To the reader: each result here is what a machine-learned model estimates the named functional would give, not a calculation or measurement. Some random noise has been added.

The short answer is that the estimated HSE binding energy (energy released when two neutral defects form a neutral pair) for one arsenic atom in place of a host Mo atom and tin at a site normally held by Mo on neighbouring sites in MoS2 monolayer is 1.0 eV.
Here the complex binding energy (isolated defects minus complex) for neutral pair from neutral constituents for interstitial Li next to interstitial W in 2H-WS2 (P63/mmc) is given by estimated HSE as 0.30 eV.
Next is the bismuth–carbon complex (Bi_O–C_Hf) in hafnon (hafnium(IV) silicate), where estimated HSE puts the association energy (neutral defects, positive = bound) at 5.83 eV.
The value we adopt for the estimated HSE pairing energy for neutral defects (> 0 is attractive) of the Zr–P complex (Zr_i–P_O) in zircon-type hafnium silicate is 5.48 eV.
This section concerns the Cu-Au pair (Cu_{i}–Au_{Sn}) in α-SnO, whose binding energy Eb (positive = bound) for neutral defects in estimated HSE is 0.78 eV.
The estimated HSE value of the binding energy (positive if they attract) (between neutral defects) for the complex formed by a vanadium interstitial and a S vacancy in 2H-S2W (P6_3/mmc, hexagonal) is 1.93 eV.
We consider a Br–Co defect pair (Br(O)–Co(Sc)) in cubic Sc2O3 (Ia-3, #206), for which the estimated HSE complex binding energy for neutral defects (positive = bound) is about 1.53 eV.
The table lists the estimated HSE pair binding energy for a defect pair in MoS2 monolayer with hydrogen on the S sublattice next to a single boron adatom (remark: all defects neutral) as 2.14 eV.
Our estimated HSE estimate of the association energy (energy cost of separating the pair) for neutral pair from neutral constituents for a vacancy of Se next to interstitial O in 2H-WSe2 (P63/mmc) is 3.5 eV.
In the estimated HSE description of a vacancy of O next to Sc on N's site in Si2N2O (Cmc21), the binding energy (neutral pair from neutral constituents, positive = bound) is 2.9 eV.
Based on estimated HSE, the E_b (positive if bound) for neutral defects for a defect pair of bismuth substituting for germanium and cadmium substituting for germanium (BiGe–CdGe) in rutile germanium dioxide is estimated at about 3.1 eV.
Method: estimated HSE; property: binding energy (positive if they attract) (between neutral defects); structure: a defect pair of the O self-interstitial and a Zn interstitial defect in bixbyite In2O3 (#206); value: 2.1 eV.
In estimated HSE, the Eb for neutral defects (energy cost of separating the pair) associated with the vacancy–chromium complex (Vac_O–Cr_i) in corundum (aluminum(III) oxide) is about 4.1 eV.
Here the binding energy Eb (neutral defects, isolated defects minus complex) for interstitial molybdenum neighboring an arsenic monovacancy in CuAu-I ordered InGaAs2 (P-4m2, alloy with ordered site occupancy) is given by estimated HSE as about 2.0 eV.
At the estimated HSE level, the binding energy (positive if they attract) (between neutral defects) for a pair made of O-site Sb and Zr-site Na in monoclinic ordered Hf0.5Zr0.5O2 (Pc, ordered alloy structure) is 5.3 eV.
Property: binding energy (positive if they attract) (between neutral defects); system: the complex formed by a vanadium interstitial and a N interstitial in tetragonal GeO$_{2}$; estimated HSE value: 3.8 eV.
We report the estimated HSE binding energy (neutral defects, isolated defects minus complex) for Cu(i)–H(i) in 4H-SiC as about 1.21 eV.
Estimated defect-pair binding energy (all species neutral, positive for attraction) for the 1NN complex of the molybdenum-on-W substitution with an adsorbed scandium atom in WS2 monolayer (estimated HSE): 2.1 eV.
